Estimates, from a fitted model

# ML-estimated linear thermal expansion coefficient [10⁻⁶/K]; ML-estimated highest zone-center phonon frequency [cm^-1]; ML-estimated volume per atom [Å³ per atom]
scandium triiodide = 24.7, 248, 38
TiSi0.02N0.98 = 9.4, 586, 9.6
Cr₀.₁Fe₁.₉N₀.₉₁ = 17.2, 649, 9.9
Ir₃Ge₂ = 9.1, 280, 14.7
N₀.₉₉₅₈Te₀.₀₀₄₂ = 33.8, 2436, 21
Hf₀.₉₁Fe₀.₀₉ = 7.8, 183, 21
Li0.2Y0.8 = 14.1, 222, 31
K₂Ru₈O₁₃ = 11.3, 700, 11.7